Surrogate-model predictions

PdAs2 (110) with a TiRe (110) overlayer; ML-predicted r²SCAN+rVV10; interfacial work of separation: 3.57 J m-2
Zn(0001) on LaB6(111) (calcium hexaboride structure); ML-predicted r²SCAN+rVV10 (remark: this method has passed no lab check, and failed one on pairs that react); interfacial work of separation: 1.14 J m-2
P6/mmm HfB2(10-11) on Fd-3m PrMg2(100); ML-predicted r²SCAN+rVV10; interfacial work of separation: 2.73 J m-2
Cmcm TaB(010) on Ibam V6Si5(010); ML-predicted r²SCAN+rVV10; interfacial work of separation: 4.78 J m-2